Estimated by a model fitted to DFT

monoclinic hafnium oxide, pair made of an In substitutional on Hf and a P substitutional on O; ML-predicted hybrid DFT (HSE06); association energy (positive = bound) for neutral pair from neutral constituents 2.77 eV